Machine-learning estimates, not calculations

| crystal | theory | remark | work of separation per unit area [J/m²] |
|---|---|---|---|
| film of Sn (110) on InN (10-10) | estimated r²SCAN+rVV10 | this method failed a lab check: work of separation | 1.58 |
| film of CaBr2 (010) on KSnAs (10-10) | estimated r²SCAN+rVV10 | - | 0.36 |
| film of NbPd3 (101) on TaSb2 (001) | estimated r²SCAN+rVV10 | - | 3.99 |
| P-6m2 WC(10-10) on P63/mmc Cd(0001) | estimated r²SCAN+rVV10 | - | 1.38 |
| film of MnSb (10-10) on Sr2SnS4 (100) | estimated r²SCAN+rVV10 | this method failed a lab check: work of separation | 0.6 |
| I41md NbP(103) on Pnma CsPbBr3(010) | estimated r²SCAN+rVV10 | this method failed a lab check: work of separation | 0.68 |
| film of CoSi2 (110) on PrAlO3 (10-14) | estimated r²SCAN+rVV10 | this method failed a lab check: work of separation | 1.51 |
| I-43d Cu15Si4(100) on Fm-3m Rh(100) | estimated r²SCAN+rVV10 | - | 4.7 |
| Pnma Pt3Ge2(001) on P63/mmc PdTe(0001) | estimated r²SCAN+rVV10 | - | 1.77 |
| film of AlInAs2 (001) [zincblende (100)] on GaAs (100) | estimated r²SCAN+rVV10 | - | 1.82 |
| P63/mmc La(0001) on P4/nmm Ta2Se(001) | estimated r²SCAN+rVV10 | - | 1.56 |
| film of Pt3Si (10-1) on rhombohedral BaTiO3 (11-20) | estimated r²SCAN+rVV10 | this method failed a lab check: work of separation | 1.42 |
| film of Pd4S (110) on Zn2PN3 (100) | estimated r²SCAN+rVV10 | this method failed a lab check: work of separation | 1.93 |
| film of KPrS2 (0001) on KLaS2 (10-11) | estimated r²SCAN+rVV10 | - | 0.54 |
| film of DyH2 (111) on α-W (100) | estimated r²SCAN+rVV10 | - | 3.02 |
| film of NiS (02-21) on GeSe (100) | estimated r²SCAN+rVV10 | this method failed a lab check: work of separation | 0.54 |
| film of BaBiO3 (001) on Ge2As2Te5 (0001) | estimated r²SCAN+rVV10 | - | 0.32 |
| film of V2GaC (0001) on hexagonal NbN (10-10) | estimated r²SCAN+rVV10 | - | 4.79 |
| film of SrNbO3 (010) on TiSi2 (010) [Cmcm] | estimated r²SCAN+rVV10 | - | 2.63 |
| film of Nb3Si2 (110) on TiSi (001) | estimated r²SCAN+rVV10 | - | 3.83 |
| film of InSe (0001) [P63/mmc] on CaAl4O7 (110) | estimated r²SCAN+rVV10 | - | 0.44 |
| P213 PtAl(100) on Pm-3n W(100) | estimated r²SCAN+rVV10 | - | 4.79 |
| Fm-3m ThGe(100) on P63/mmc Ti3SiC2(10-12) | estimated r²SCAN+rVV10 | - | 2.36 |
| film of CrB (010) on BaSrTi2O6 (110) [perovskite (100)] | estimated r²SCAN+rVV10 | this method failed a lab check: work of separation | 4.56 |
| Immm K2PtS2(011) on Pm-3m K3OI(100) | estimated r²SCAN+rVV10 | - | 0.41 |
| P6/mmm YCu5(10-10) on Cmc21 Rb2Se3(110) | estimated r²SCAN+rVV10 | this method failed a lab check: work of separation | 1.99 |
| film of Fe (100) on RbO (011) | estimated r²SCAN+rVV10 | this method failed a lab check: work of separation | 0.01 |
| film of V2B3 (111) on Li (110) | estimated r²SCAN+rVV10 | - | 2.26 |
| P6/mmm ZrB2(10-11) on P63/mmc Os(10-10) | estimated r²SCAN+rVV10 | - | 4.64 |
| film of RbAlF4 (111) on Ba2ZrS4 (001) | estimated r²SCAN+rVV10 | - | 0.46 |
| Fm-3m HfC(100) on Pbcn Rh2O3(100) | estimated r²SCAN+rVV10 | this method failed a lab check: work of separation | 2.53 |
| Pm-3m FeNi3(111) on P6/mmm YCo5(0001) | estimated r²SCAN+rVV10 | - | 4.42 |